Surrogate-model predictions

Task: estimate the estimated r²SCAN+rVV10 result for MoC(11-20) grown on Ni2Si(001).
Answer: work of separation (WoS) 4.83 J/m²

Q: What does estimated r²SCAN+rVV10 give for TbHg(100) grown on rhombohedral LaAlO3(10-14) (remark: this method failed a lab check: work of separation)?
A: The work of separation (WoS) is 2.02 J/m².

Q: What does estimated r²SCAN+rVV10 give for Cmcm NiB(010) on Im-3m Mo(100)?
A: The work of separation (WoS) is 3.95 J/m².

Q: What does estimated r²SCAN+rVV10 give for Nb3Au(100) grown on Hf2Te(001)?
A: The work of separation (WoS) is 2.16 J/m².

Q: What does estimated r²SCAN+rVV10 give for PbF2(110) grown on Ca3WO6(10-1)?
A: The work of separation (WoS) is 1.49 J/m².

Task: estimate the estimated r²SCAN+rVV10 result for Y2C(0001) grown on NbTe4(100).
Answer: work of separation (WoS) 2.2 J/m²

Q: What does estimated r²SCAN+rVV10 give for Ta5N6(0001) grown on Ta2C(0001)?
A: The work of separation (WoS) is 2.8 J/m².

Q: What does estimated r²SCAN+rVV10 give for I-42d SiO2(110) on R3m Sb2TeSe2(0001)?
A: The work of separation (WoS) is 0.48 J/m².

Task: estimate the estimated r²SCAN+rVV10 result for TiAl3(001) grown on AlInP2(001) [zincblende (100)] (remark: this method failed a lab check: work of separation).
Answer: work of separation (WoS) 2.22 J/m²

Task: estimate the estimated r²SCAN+rVV10 result for Cu(110) grown on CsICl2(10-11) (remark: this method failed a lab check: work of separation).
Answer: work of separation (WoS) 1.63 J/m²

Q: What does estimated r²SCAN+rVV10 give for Nb(111) grown on tetragonal BaTiO3(110) (remark: this method failed a lab check: work of separation)?
A: The work of separation (WoS) is 2.1 J/m².

Task: estimate the estimated r²SCAN+rVV10 result for Pm-3n Mo3Ga(111) on P42/mmc PtS(100) (remark: this method failed a lab check: work of separation).
Answer: work of separation (WoS) 3.41 J/m²

Q: What does estimated r²SCAN+rVV10 give for BaMoO4(112) grown on LiBr(100)?
A: The work of separation (WoS) is 0.54 J/m².

Task: estimate the estimated r²SCAN+rVV10 result for Fm-3m Th(111) on Pm-3m Ti3AlC(100).
Answer: work of separation (WoS) 2.77 J/m²

Q: What does estimated r²SCAN+rVV10 give for PdSi(011) grown on cubic GeTe(100) (remark: this method failed a lab check: work of separation)?
A: The work of separation (WoS) is 1.14 J/m².

Task: estimate the estimated r²SCAN+rVV10 result for Pm-3m ZrRh3(100) on Pm-3m NdHg(110).
Answer: work of separation (WoS) 3.62 J/m²

Task: estimate the estimated r²SCAN+rVV10 result for TaN(11-20) (P-6m2) grown on AlAsO4(01-12) (remark: this method failed a lab check: work of separation).
Answer: work of separation (WoS) 2.5 J/m²

Q: What does estimated r²SCAN+rVV10 give for FeB(110) grown on Th2N2Te(103) (remark: this method failed a lab check: work of separation)?
A: The work of separation (WoS) is 1.77 J/m².

Task: estimate the estimated r²SCAN+rVV10 result for Fm-3m Pt(100) on Immm Li2PdO2(011) (remark: this method failed a lab check: work of separation).
Answer: work of separation (WoS) 1.24 J/m²

Q: What does estimated r²SCAN+rVV10 give for P63/mmc C(0001) on I4/mmm Ba2PbO4(112) (remark: this method failed a lab check: work of separation)?
A: The work of separation (WoS) is 0.21 J/m².

Task: estimate the estimated r²SCAN+rVV10 result for Pt3Sn(111)/ε-TaN-type TaN(11−20) (remark: this method has passed no lab check, and failed one on pairs that react).
Answer: interfacial cleavage energy 1.46 J/m²

Task: estimate the estimated r²SCAN+rVV10 result for Co2MnGa(111) grown on Y3Ge4(001).
Answer: work of separation (WoS) 3.37 J/m²

Q: What does estimated r²SCAN+rVV10 give for rhombohedral InSe(0001) grown on BAs(110)?
A: The work of separation (WoS) is 0.27 J/m².

Task: estimate the estimated r²SCAN+rVV10 result for Pm-3m MgPd(111) on P6/mmm YCu5(10-10).
Answer: work of separation (WoS) 2.82 J/m²

Task: estimate the estimated r²SCAN+rVV10 result for P6/mmm YGa2(11-20) on P4/nmm CuMnAs(100).
Answer: work of separation (WoS) 2.1 J/m²

Q: What does estimated r²SCAN+rVV10 give for NbAu2(10-10) grown on CsN3(110) (remark: this method failed a lab check: work of separation)?
A: The work of separation (WoS) is 0.37 J/m².

Task: estimate the estimated r²SCAN+rVV10 result for Ca(110) grown on Nb3Ge(100).
Answer: work of separation (WoS) 2 J/m²

Task: estimate the estimated r²SCAN+rVV10 result for LaYO3(001) grown on Ag2SO4(011).
Answer: work of separation (WoS) 1.26 J/m²

Task: estimate the estimated r²SCAN+rVV10 result for Li(100) grown on Fe3Al2Si4(010).
Answer: work of separation (WoS) 2.17 J/m²

Task: estimate the estimated r²SCAN+rVV10 result for P6/mmm YSi2(11-20) on Pnma TlAgTe(100) (remark: this method failed a lab check: work of separation).
Answer: work of separation (WoS) 0.79 J/m²

Q: What does estimated r²SCAN+rVV10 give for PdCu3(110) grown on ZnTe(110) (remark: this method failed a lab check: work of separation)?
A: The work of separation (WoS) is 1.56 J/m².

Q: What does estimated r²SCAN+rVV10 give for NiAl(110) grown on Ir3Si(110)?
A: The work of separation (WoS) is 4.6 J/m².